These calculated values have been blurred a little, so none is exact

HfO2, mobile interstitial H, q = +1, polar orthorhombic by approximate r2SCAN => migration energy (along [0 0 1]) 0.94 eV
bulk hexagonal BN, empty B lattice site as a nearest neighbour of a single Mg atom replacing B by approximate HSE06 (remark: Mg_B–v_B(-3) may not be converged; Mg_B–v_B(-4) may not be converged; Mg_B–v_B can rearrange into a lower defect) => transition level above valence band (-3/-4) 5.85 eV
HfZrO4 (Pc), Mg-on-Hf substitution immediately neighbouring the Mg-on-Hf substitution, an ordered alloy by approximate HSE06 (remark: the host may rearrange around Mg_Hf–Mg_Hf(-2); Mg_Hf–Mg_Hf(-4) can rearrange into a lower defect; Mg_Hf–Mg_Hf(-4) may not be converged) => -2/-4 level, VBM-referenced 2.38 eV
silicon, Se_Si-Zn_Si complex by approximate HSE06 => binding energy (attraction positive) for Se_Si(+1) + Zn_Si(-1) → Se_Si–Zn_Si(0) 2.31 eV
4H-SiC, missing Si atom by approximate HSE06 (remark: v_Si can rearrange into a lower defect) => -1/-2 ionization level above the VBM 2.53 eV
zinc-blende GaAs, O atom occupying an As site next to Si at a Ga site by approximate HSE06 => E(+2/0) − E_VBM 1.02 eV
alpha-Al2O3 (R-3c), C replacing an O atom next to Hf at an Al site by approximate HSE06 => pair binding energy at total charge +3 -0.35 eV
InGaZnO4 (P2/m), N_O-Si_Ga complex, an ordered alloy by approximate HSE06 (remark: the host may rearrange around N_O(+2)) => complex binding energy, N_O(+2) + Si_Ga(+1) → N_O–Si_Ga(+3) -0.92 eV
wurtzite GaN (P63mc), nearest-neighbor pair of a Be_i interstitial and an Al atom occupying a Ga site by approximate HSE06 (remark: at or just beyond a band edge in HSE06) => +2/+1 charge-state transition energy above the VBM 3.43 eV
wurtzite AlN, interstitially diffusing Pt with charge 0 by approximate r2SCAN => hopping barrier for long-range diffusion (within the (0 0 1) plane) 1.52 eV